Estimates, from a fitted model

Columns: ML-estimated bandgap [electron-volts]; ML-estimated Debye temperature [kelvins]
MgLa2GeO6: 5.02 489
Sb2TeSI2: 1.48 138
Cs2Cd0.4Zn0.6Ti3Se8: 0.93 172
Ag13As3Se13S: 1.48 136
Te0.582Pd0.018PbSe0.35S0.05: 0.29 168
KCu2BCl1.6Br0.4O3: 2.77 264
Cs3B6H12Se0.25S3.75Br: 4.84 214
Ca3Ga2(CO4)3: 5.96 560
B3N: 3.00 1212
Ho2O2CN2 (No. 164): 4.75 310
In0.7Ga0.3P (No. 216): 1.70 333
AgDyS4Zr: 1.74 240
AgGa0.96B0.04Te2 (No. 122): 1.36 181
EuTe0.5335O0.0165Se0.35S0.1 (Fm-3m): 1.85 200
Cd5Sb0.09V2.91O12F: 3.34 348
Ga1.68Cu0.32S2.8: 2.55 322